Estimates for ideal, clean interfaces

[ML-r²SCAN+rVV10] V3S(101) [I-42m]/Li2CN2(101) [I4/mmm] junction (remark: this method failed a lab check: work of separation): work per unit area to separate the interface into two free surfaces = 1 J/m2
[ML-r²SCAN+rVV10] Po(100) [Pm-3m]/BaZrO3(100) [Pm-3m] junction (remark: this method failed a lab check: work of separation): work per unit area to separate the interface into two free surfaces = 0.6 J/m2
[ML-r²SCAN+rVV10] R-3m Bi(0001) on R3m ZrCl2(0001) (remark: this method failed a lab check: work of separation): work per unit area to separate the interface into two free surfaces = 0.2 J/m2
[ML-r²SCAN+rVV10] Ta2B(001) [I4/mcm]/YbSi2(11-21) [P6/mmm] junction: work per unit area to separate the interface into two free surfaces = 3.6 J/m2
[ML-r²SCAN+rVV10] I4/mcm CoSn2(101) on I41/amd Sn(110): work per unit area to separate the interface into two free surfaces = 1.5 J/m2
[ML-r²SCAN+rVV10] Ta4AlC3(0001) [P63/mmc]/YSi2(103) [I41/amd] junction: work per unit area to separate the interface into two free surfaces = 3.7 J/m2
[ML-r²SCAN+rVV10] Ga2O3(0001) [R-3c]/CrN(100) [Fm-3m] junction: work per unit area to separate the interface into two free surfaces = 1.5 J/m2
[ML-r²SCAN+rVV10] P3121 IrGe4(10-10) on Pnma FeB(110): work per unit area to separate the interface into two free surfaces = 2.4 J/m2
[ML-r²SCAN+rVV10] Ta(110) [Im-3m]/KH(110) [Fm-3m] junction (remark: this method failed a lab check: work of separation): work per unit area to separate the interface into two free surfaces = 1.1 J/m2
[ML-r²SCAN+rVV10] MgF2(101) (rutile type) covered by RuAl(110) (remark: this method failed a lab check: a work of adhesion's change between two substrates): reversible work per unit area to separate the interface into two free surfaces = 0.6 J/m2
[ML-r²SCAN+rVV10] LuMg(110) [Pm-3m]/W(100) [Im-3m] junction: work per unit area to separate the interface into two free surfaces = 4.2 J/m2
[ML-r²SCAN+rVV10] TiAl(101) [P4/mmm]/Fe2O3(10-11) [R-3c] junction (remark: this method failed a lab check: work of separation): work per unit area to separate the interface into two free surfaces = 3.4 J/m2